ML-r²SCAN+rVV10 predicts that a-AlCaOxNy (Al:Ca = 88:12, O:N = 50:50) (remark: a learned potential made the glass) has a mean cation coordination number of 4.36. ML-r²SCAN+rVV10 predicts that a-Zn0.46Hf0.31W0.12Al0.11O1.605 (remark: a learned potential made the glass) has a mean cation coordination number of 5.07. ML-r²SCAN+rVV10 predicts that amorphous Sb65Hf16Zn11Ge8 oxide (remark: a learned potential made the glass) has a mean cation coordination number of 5.31. ML-r²SCAN+rVV10 gives a-HfLaYOxNy (Hf:La:Y = 74:15:11, O:N = 68:32) (remark: a learned potential made the glass) a mean cation coordination number of 6.05. ML-r²SCAN+rVV10 gives amorphous In60Ge28Ti12 oxide (remark: a learned potential made the glass) a mean cation coordination number of 5.34. ML-r²SCAN+rVV10 predicts that a-LaTiOxNy (La:Ti = 94:6, O:N = 32:68) (remark: a learned potential made the glass) has a mean cation coordination number of 5.31. ML-r²SCAN+rVV10 gives amorphous Hf70Zr22Ti5Zn3 oxide (remark: a learned potential made the glass) a mean cation coordination number of 6.38. ML-r²SCAN+rVV10 gives a-Zn0.77In0.14Ga0.09O1.11 (remark: a learned potential made the glass) a mean cation coordination number of 4.33.